Surrogate-model predictions

According to ML-estimated HSE06 hybrid DFT, B on C's site next to interstitial Li in 3C-SiC (F-43m) (remark: shallow levels aren't counted) has a (0/+) defect level above the top of the valence band of 0.21 eV.
According to ML-predicted HSE06 hybrid DFT, Ag on C's site next to Si on C's site in C (Fd-3m) (remark: shallow levels aren't counted) has a (2-/-) defect level above the top of the valence band of 4.6 eV.
According to estimated HSE06 hybrid DFT, a substitutional Sn impurity paired with interstitial Fe in diamond cubic Si (Fd-3m) (remark: shallow levels aren't counted) has a (0/+) defect level above the top of the valence band of 0.79 eV.
According to surrogate HSE06 hybrid DFT, a substitutional Sr impurity at the Ga site paired with a N self-interstitial in wurtzite GaN (remark: shallow levels aren't counted) has a (-/0) defect level above the top of the valence band of 2.46 eV.
According to ML-HSE06 hybrid DFT, a substitutional Al impurity at the La site paired with a substitutional Fe impurity at the La site in hexagonal La2O3 (P-3m1) (remark: shallow levels aren't counted) has a (2+/3+) defect level above the top of the valence band of 0.32 eV.
At the estimated HSE06 hybrid DFT level, a substitutional Ag impurity at the Mg site paired with a substitutional Y impurity at the Mg site in B1 MgO (remark: shallow levels aren't counted) shows a (0/+) defect level above the top of the valence band of 1.88 eV.
According to ML-estimated HSE06 hybrid DFT, a substitutional Cu impurity at the Sn site paired with interstitial Cl in alpha-SnO (remark: shallow levels aren't counted) has a (0/+) defect level above the top of the valence band of 0.11 eV.
At the ML-predicted HSE06 hybrid DFT level, a substitutional As impurity at the O site paired with a substitutional Lu impurity at the Hf site in ferroelectric orthorhombic HfO2 (remark: shallow levels aren't counted) shows a (0/2+) defect level above the top of the valence band of 2.33 eV.
At the ML-predicted HSE06 hybrid DFT level, Si on O's site next to interstitial Li in alpha-quartz SiO2 (P3221) (remark: shallow levels aren't counted) shows a (3+/4+) defect level above the top of the valence band of 0.1 eV.
At the ML-predicted HSE06 hybrid DFT level, a substitutional Cl impurity at the O site paired with a substitutional Ta impurity at the Zn site in wurtzite ZnO (remark: shallow levels aren't counted) shows a (3+/4+) defect level above the top of the valence band of 1.43 eV.
At the estimated HSE06 hybrid DFT level, a substitutional N impurity at the O site paired with a substitutional Na impurity at the Al site in theta-Al2O3 (remark: shallow levels aren't counted) shows a (-/0) defect level above the top of the valence band of 2.21 eV.
According to ML-predicted HSE06 hybrid DFT, a substitutional Fe impurity at the Zr site paired with a substitutional P impurity at the O site in zircon-type ZrSiO4 (remark: shallow levels aren't counted) has a (4+/5+) defect level above the top of the valence band of 0.22 eV.
According to estimated HSE06 hybrid DFT, a substitutional B impurity at the Ga site paired with a substitutional Cl impurity at the Sb site in zinc-blende GaSb (F-43m) (remark: shallow levels aren't counted) has a (+/2+) defect level above the top of the valence band of 0.28 eV.
According to ML-estimated HSE06 hybrid DFT, a substitutional Nb impurity at the Ga site paired with interstitial Cr in zinc-blende GaAs (F-43m) (remark: shallow levels aren't counted) has a (+/2+) defect level above the top of the valence band of 0.38 eV.
At the ML-predicted HSE06 hybrid DFT level, a substitutional F impurity at the O site paired with interstitial K in bromellite (BeO) (remark: shallow levels aren't counted) shows a (0/2+) defect level above the top of the valence band of 6.48 eV.
According to ML-HSE06 hybrid DFT, a substitutional C impurity at the O site paired with interstitial Mn in rutile GeO2 (remark: shallow levels aren't counted) has a (3+/5+) defect level above the top of the valence band of 0.7 eV.
At the ML-estimated HSE06 hybrid DFT level, a substitutional Cd impurity at the Al site paired with a N self-interstitial in wurtzite AlN (remark: shallow levels aren't counted) shows a (-/0) defect level above the top of the valence band of 2.89 eV.
At the ML-estimated HSE06 hybrid DFT level, a substitutional Ca impurity at the Y site paired with a substitutional Ga impurity at the O site in cubic Y2O3 (remark: shallow levels aren't counted) shows a (2-/-) defect level above the top of the valence band of 3.99 eV.
According to ML-predicted HSE06 hybrid DFT, a substitutional In impurity at the W site paired with interstitial Cl in 2H-WS2 (P63/mmc) (remark: shallow levels aren't counted) has a (-/0) defect level above the top of the valence band of 0.08 eV.
At the estimated HSE06 hybrid DFT level, a substitutional Mo impurity at the Ti site paired with interstitial N in anatase TiO2 (I41/amd) (remark: shallow levels aren't counted) shows a (5+/7+) defect level above the top of the valence band of 1.27 eV.
At the ML-estimated HSE06 hybrid DFT level, a substitutional Se impurity at the O site paired with interstitial Cr in InGaZnO4 (P2/m) (an ordered alloy) (remark: shallow levels aren't counted) shows a (+/2+) defect level above the top of the valence band of 1.98 eV.
According to estimated HSE06 hybrid DFT, a substitutional Sn impurity at the Si site paired with a substitutional Sn impurity at the Si site in β-Si3N4 (remark: shallow levels aren't counted) has a (4-/2-) defect level above the top of the valence band of 4.98 eV.
According to ML-HSE06 hybrid DFT, a substitutional Re impurity paired with interstitial Cl in diamond-cubic Ge (Fd-3m) (remark: shallow levels aren't counted) has a (0/+) defect level above the top of the valence band of 0.48 eV.
At the ML-estimated HSE06 hybrid DFT level, a substitutional F impurity at the O site paired with a substitutional Se impurity at the O site in antiferrodistortive SrTiO3 (remark: shallow levels aren't counted) shows a (+/3+) defect level above the top of the valence band of 1.27 eV.